ML-r2SCAN+U gives CoFe2GeO6 [R3] a gap to the next-higher conduction band in the same spin channel of 0.02 eV. ML-r2SCAN meta-GGA gives Ga6Re6Te11Se22 [I4/m] a gap to the next-higher conduction band in the same spin channel of 0.02 eV. ML-r2SCAN meta-GGA gives Pr15GdO24 [C2] a gap to the next-higher conduction band in the same spin channel of 0.39 eV. ML-r2SCAN+U gives CrSnMoO6 [P42nm] a gap to the next-higher conduction band in the same spin channel of 0.06 eV. ML-r2SCAN+rVV10 predicts that Sc3Ta2Te2Mo3Br36 [C2/m] has a gap to the next-higher conduction band in the same spin channel of 0.12 eV. ML-r2SCAN+U predicts that Tl2NaCeCl6 [Fm-3m] has a gap to the next-higher conduction band in the same spin channel of 0.00 eV. ML-r2SCAN+U gives GdCoNbO6 [P-31c] a gap to the next-higher conduction band in the same spin channel of 0.01 eV. ML-r2SCAN+U gives NiU3(AsO4)6 [P1] a gap to the next-higher conduction band in the same spin channel of 0.04 eV. ML-r2SCAN+U gives SrMgMn(AsO4)2 [P-1] a gap to the next-higher conduction band in the same spin channel of 1.29 eV. ML-r2SCAN+U gives CaNi3(As2O7)2 [P21/c] a gap to the next-higher conduction band in the same spin channel of 0.43 eV. ML-r2SCAN+U+rVV10 predicts that K3Mn2I2Cl5 [I4/mmm] has a gap to the next-higher conduction band in the same spin channel of 0.02 eV. ML-r2SCAN+rVV10 predicts that Rb3Ca2Gd3Sc4Zn3S17 [C2/c] has a gap to the next-higher conduction band in the same spin channel of 0.04 eV. ML-r2SCAN+rVV10 predicts that C7H5CoN5O3 [P-1] has a gap to the next-higher conduction band in the same spin channel of 0.08 eV. ML-r2SCAN meta-GGA gives Mg2PaPuO8 [Cmmm] a gap to the next-higher conduction band in the same spin channel of 0.08 eV. ML-r2SCAN+U gives CoNp2O4 [I41/a] a gap to the next-higher conduction band in the same spin channel of 0.04 eV. ML-r2SCAN+U gives Ti3V2Ta(PO4)6 [R3] a gap to the next-higher conduction band in the same spin channel of 0.02 eV. ML-r2SCAN+U predicts that FrMo(SO4)2 [P-3] has a gap to the next-higher conduction band in the same spin channel of 0.02 eV. ML-r2SCAN meta-GGA predicts that double perovskite LiNd2OsO6 has a gap to the next-higher conduction band in the same spin channel of 0.02 eV. ML-r2SCAN+U predicts that LiTl2CrF6 [P2] has a gap to the next-higher conduction band in the same spin channel of 0.22 eV. ML-r2SCAN+U+rVV10 predicts that Li3Mn2Cl7 [I4/mmm] has a gap to the next-higher conduction band in the same spin channel of 0.02 eV. ML-r2SCAN+rVV10 predicts that NpS4Br [P-1] has a gap to the next-higher conduction band in the same spin channel of 0.04 eV. ML-r2SCAN meta-GGA gives EuLa2O4 [Fd-3m] a gap to the next-higher conduction band in the same spin channel of 0.22 eV. ML-r2SCAN+U predicts that UGaF7 [P2/m] has a gap to the next-higher conduction band in the same spin channel of 0.02 eV. ML-r2SCAN+U gives CsNiCdF6 [Imma] a gap to the next-higher conduction band in the same spin channel of 0.95 eV. ML-r2SCAN+rVV10 predicts that Rb2MnSiS4 [Fddd] has a gap to the next-higher conduction band in the same spin channel of 0.01 eV. ML-r2SCAN+U predicts that GaCoCrSe4 [P4122] has a gap to the next-higher conduction band in the same spin channel of 0.08 eV. ML-r2SCAN meta-GGA gives Cu(SeO2)2(AsF6)2 [C2] a gap to the next-higher conduction band in the same spin channel of 0.92 eV. ML-r2SCAN+U predicts that Mo3O4 [I-42m] has a gap to the next-higher conduction band in the same spin channel of 0.05 eV. ML-r2SCAN+U gives NiCoCrO4 [P41] a gap to the next-higher conduction band in the same spin channel of 0.02 eV. ML-r2SCAN+rVV10 gives Li6MnIn2Te6S [P63mc] a gap to the next-higher conduction band in the same spin channel of 0.02 eV. ML-r2SCAN+U gives NiMnP2O7 [C2] a gap to the next-higher conduction band in the same spin channel of 0.16 eV. ML-r2SCAN meta-GGA predicts that Mn(SeO2)2(AsCl6)2 [C2] has a gap to the next-higher conduction band in the same spin channel of 0.03 eV.